Approximate values from a learned model for real and hypothetical materials (not simulated directly).

ML-r2SCAN+rVV10 with HSE06 band edges gives F-43m ZnS(111)A on F-43m ZrCoBi(100) a valence band offset E_v(film) − E_v(substrate) of -1.4 eV.

ML-r2SCAN+rVV10 with HSE06 band edges gives P-4m2 CdZnTe2(100) [zincblende (110)] on Pa-3 PtP2(110) a valence band offset E_v(film) − E_v(substrate) of 0.0 eV.

ML-r2SCAN+rVV10 with HSE06 band edges predicts that Pnma Sb2Se3(100) on P43212 Cu2S(102) has a valence band offset E_v(film) − E_v(substrate) of -0.5 eV.

ML-r2SCAN+rVV10 with HSE06 band edges predicts that F-43m ZnS(110) on Pnma LaGaO3(100) has a valence band offset E_v(film) − E_v(substrate) of 2.2 eV.

ML-r2SCAN+rVV10 with HSE06 band edges gives Pnnm PtO2(010) on P-6m2 GaSe(0001) a valence band offset E_v(film) − E_v(substrate) of -1.3 eV.

ML-r2SCAN+rVV10 with HSE06 band edges gives Fm-3m SrO(100) on R-3m NaTmS2(10-14) (remark: 4f levels left out) a valence band offset E_v(film) − E_v(substrate) of -1.3 eV.

ML-r2SCAN+rVV10 with HSE06 band edges predicts that P-1 In4Sn3O12(001) on C2/m As2Te3(001) has a valence band offset E_v(film) − E_v(substrate) of -2.9 eV.

ML-r2SCAN+rVV10 with HSE06 band edges predicts that I-42d SiO2(001) on P-4m2 InGaSb2(001) [zincblende (100)] has a valence band offset E_v(film) − E_v(substrate) of -4.7 eV.

ML-r2SCAN+rVV10 with HSE06 band edges predicts that P-4m2 HgCdTe2(100) [zincblende (110)] on I4/mmm Ba4As2O(001) has a valence band offset E_v(film) − E_v(substrate) of -0.2 eV.

ML-r2SCAN+rVV10 with HSE06 band edges predicts that P4/nmm SrHCl(001) on Pnma LaCrO3(100) has a valence band offset E_v(film) − E_v(substrate) of -0.2 eV.

ML-r2SCAN+rVV10 with HSE06 band edges predicts that Fm-3m NaCl(100) on P-3m1 Ge2As2Te5(0001) has a valence band offset E_v(film) − E_v(substrate) of -2.9 eV.

ML-r2SCAN+rVV10 with HSE06 band edges gives I4/mmm Tb2O2Te(101) on P-421m BaTe3(100) (remark: 4f levels left out) a valence band offset E_v(film) − E_v(substrate) of 1.0 eV.

ML-r2SCAN+rVV10 with HSE06 band edges gives R-3m KNdTe2(10-14) on I-42d CuInS2(110) (remark: 4f levels left out) a valence band offset E_v(film) − E_v(substrate) of 0.2 eV.

ML-r2SCAN+rVV10 with HSE06 band edges predicts that P63/m Ba4Ta2O9(0001) on P4mm BaTiO3(100) has a valence band offset E_v(film) − E_v(substrate) of 0.3 eV.

ML-r2SCAN+rVV10 with HSE06 band edges gives Fm-3m Na2O(111) on P21/m TiS3(101) a valence band offset E_v(film) − E_v(substrate) of -0.1 eV.

ML-r2SCAN+rVV10 with HSE06 band edges gives P-3m1 BaMg2As2(10-11) on R-3m SnSb2Te4(0001) a valence band offset E_v(film) − E_v(substrate) of 0.3 eV.